Machine-learning estimates, not calculations

surrogate r²SCAN+rVV10 gives tetragonal SrGa4 (103) with a β-Ta2N (11-2-1) overlayer an ideal work of separation of 2.23 J/m2.
surrogate r²SCAN+rVV10 predicts that orthorhombic K2S3 (100) with a bcc Ta (110) overlayer (remark: this method failed a lab check: work of separation) has an ideal work of separation of 3.26 J/m2.
surrogate r²SCAN+rVV10 predicts that orthorhombic RuAs2 (001) with a fluorite ThO2 (110) overlayer has an ideal work of separation of 1.4 J/m2.
surrogate r²SCAN+rVV10 predicts that tetragonal CuAlS2 (101) with a cubic C (111) overlayer has an ideal work of separation of 0.9 J/m2.
surrogate r²SCAN+rVV10 gives fcc Co (110) with a rock-salt NdTe (100) overlayer an ideal work of separation of 2.18 J/m2.
surrogate r²SCAN+rVV10 gives rhombohedral CaPdF6 (01-12) with a tetragonal Nb21S8 (110) overlayer (remark: this method failed a lab check: work of separation) an ideal work of separation of 5.77 J/m2.
surrogate r²SCAN+rVV10 predicts that orthorhombic ZrTe5 (010) with a MAX-phase V2GaC (0001) overlayer has an ideal work of separation of 2.05 J/m2.
surrogate r²SCAN+rVV10 gives cubic ZrC (100) with a tetragonal FePd (001) overlayer an ideal work of separation of 3.55 J/m2.
surrogate r²SCAN+rVV10 predicts that cubic HfN (100) with a tetragonal NbP (103) overlayer has an ideal work of separation of 2.38 J/m2.
surrogate r²SCAN+rVV10 gives orthorhombic Nb3B4 (001) with a cubic CoSi2 (110) overlayer an ideal work of separation of 4.14 J/m2.
surrogate r²SCAN+rVV10 predicts that P-3m1 Sc2C(0001) on R-3 CaPtF6(01-12) (remark: this method failed a lab check: work of separation) has an ideal work of separation of 6.97 J/m2.
surrogate r²SCAN+rVV10 gives antifluorite Ir2P (111) with an orthorhombic Pd2B (010) overlayer an ideal work of separation of 3.23 J/m2.